# Output of a DFT surrogate for materials that may not exist (not first-principles results)

| crystal | symmetry | system | theory | remark | result |
|---|---|---|---|---|---|
| RbNdS₂(0001) covered by PtSn(101̄1) | - | - | ML-r2SCAN+rVV10 | this method failed a lab check | separation work 0.40 J/m² |
| CsHgAlTe₃ | C2/c | substitutional manganese on the tellurium site (MnTe) | ML-DD-RSH-CAM | further charges may be stable | transition level ε(0/-) measured from the VBM 1.39 eV |
| amorphous S13Sb14Si11Se62 | - | - | ML-r2SCAN+D3 | a learned potential made the glass | predicted bandgap without tail states 1.67 eV |
| Li₂CS₃ (110) | C2/c | - | ML-r2SCAN+rVV10 | - | surface energy 0.29 J/m² |
| TaNi₃/CdZnTe₂(001) interface | - | - | ML-DFT-r2SCAN | - | interfacial energy γ 1.22 J/m² |
| amorphous Hf81Ge10Nb9 oxide | - | - | ML-r2SCAN with HSE06's shift | a learned potential made the glass; this method failed a lab check | predicted Tauc band gap 4.59 eV |
| GaTe monolayer on a MoSi₂(110) electrode | - | - | ML-r2SCAN+rVV10 | - | unrelaxed W_sep 0.81 J/m² |
| In2Y3Ge2O3 | R-3m | (0001) surface | ML-DFT-r2SCAN | - | WF 3.78 eV |
| NiPdZn₂ (101) | P4/mmm | - | ML-DFT-r2SCAN | - | WF 4.53 eV |
| Bi2Au3Si5 | F-43m | neutral Si vacancy, Si-rich | ML-DFT-r2SCAN | - | ΔEf 0.29 eV |
| CuBiMg₇Mn₃O₁₆ | P2 | - | ML-DFT-HSE06 | - | predicted band gap 1.96 eV |
| Sn(100) on Ta2O5(110) (B-type pentoxide structure) | - | - | ML-r2SCAN+rVV10 | this method failed a lab check | ideal work of separation (W_sep) 0.61 J/m² |
| AlGaAs₂(112) [zincblende (110)]/ZrGeTe₄(010) interface | - | - | ML-r2SCAN+rVV10 with HSE06 band edges | - | valence band offset of AlGaAs₂ with respect to ZrGeTe₄ -0.40 eV |
| PtGe on SiGe(001) | - | - | ML-r2SCAN with HSE06 band edges | this method failed a lab check | φBn 0.86 eV |
| UReB₄ (201) | Cmmm | - | ML-DFT-r2SCAN | - | WF 3.89 eV |
| NaBaHfWO₆ | F4̄3m | neutral oxygen vacancy (VO), O-rich conditions | ML-DFT-r2SCAN | - | ΔEf 6.56 eV |